Estimates, from a fitted model

ML-estimated bandgap [electron volts]:
Sr<sub>2</sub>BaTeO<sub>6</sub> = 4.09
Ba<sub>0.6</sub>Sr<sub>0.4</sub>TiSi<sub>3</sub>O<sub>9</sub> = 4.14
Mg<sub>3</sub>P<sub>8</sub>CoO<sub>16</sub> = 3.97
Ba<sub>3</sub>NdDyO<sub>6</sub> = 4.25
RbFeBAs2HSe9 = 1.58
TiCo<sub>0.79</sub>Ni<sub>0.21</sub>O<sub>3</sub> = 2.20
C<sub>5</sub>H<sub>7</sub>Cd<sub>0.17</sub>Ca<sub>0.83</sub>O<sub>7</sub> = 4.65
GaAs<sub>0.24</sub>N<sub>0.76</sub> = 1.67